Surrogate-model predictions

When a pair made of an interstitial copper atom and a sulfur dopant on a carbon site in 4H-SiC is calculated with ML-HSE06, the pairing energy (> 0 is attractive) for neutral pair from neutral constituents is 1.31 eV.
When Nb on Si's site next to interstitial H in alpha-quartz SiO2 in P3221 is calculated with ML-estimated HSE06, the pairing energy (> 0 is attractive) for (Nb_{Si}–H_{i})[1-] formed from Nb_{Si}[0] + H_{i}[1-] is 1.2 eV.
When Al on Ga's site next to Te on N's site in wurtzite GaN in P63mc is calculated with surrogate HSE06, the pairing energy (> 0 is attractive) for neutral pair from neutral constituents is 0.04 eV.
We ran ML-predicted HSE06 on a pair made of an yttrium dopant on an indium site and a tin dopant on an indium site in monoclinic InGaZnO4 in P2/m, No. 10 (chemically ordered alloy) and found that its pairing energy (> 0 is attractive) for neutral pair from neutral constituents is 0.04 eV.
When P on N's site next to Ta on Al's site in wurtzite AlN in P63mc is calculated with ML-predicted HSE06, the pairing energy (> 0 is attractive) for Fermi level at the conduction band minimum is 0.76 eV.
When a pair made of a sulfur dopant on an oxygen site and a lanthanum dopant on an indium site in bixbyite In2O3 is calculated with estimated HSE06, the pairing energy (> 0 is attractive) for (La_{In}–S_{O})[6+] formed from La_{In}[0] + S_{O}[6+] is 0.31 eV.
When a pair made of an interstitial vanadium atom and a strontium dopant on a hafnium site in polar orthorhombic HfO2 in Pca21, No. 29 is calculated with ML-predicted HSE06, the pairing energy (> 0 is attractive) for (Sr_{Hf}–vanadium_{i})[1+] formed from Sr_{Hf}[2-] + vanadium_{i}[3+] is 1.55 eV.
We ran ML-HSE06 on interstitial F next to interstitial Si in diamond cubic Si in Fd-3m and found that its pairing energy (> 0 is attractive) for Fermi level in the middle of the gap is 1.8 eV.
When a pair made of a hafnium dopant on a lanthanum site and a calcium dopant on a lanthanum site in hexagonal La2O3 in P-3m1, No. 164 is calculated with ML-predicted HSE06, the pairing energy (> 0 is attractive) for Fermi level at the conduction band minimum is 0.17 eV.
When a pair made of a tin dopant on an aluminum site and a hafnium dopant on an aluminum site in sapphire (Al2O3) is calculated with ML-predicted HSE06, the pairing energy (> 0 is attractive) for (Hf_{Al}–Sn_{Al})[1-] formed from Hf_{Al}[0] + Sn_{Al}[1-] is 1.24 eV.
We ran ML-estimated HSE06 on a pair made of a phosphorus dopant on an oxygen site and a gallium dopant on a tin site in alpha-SnO and found that its pairing energy (> 0 is attractive) for Fermi level at the conduction band minimum is 0 eV.
We ran ML-estimated HSE06 on a pair made of an interstitial oxygen atom and an interstitial sodium atom in zinc-blende SiGe in F-43m, No. 216 (chemically ordered alloy) and found that its pairing energy (> 0 is attractive) for Fermi level at the conduction band minimum is 0.33 eV.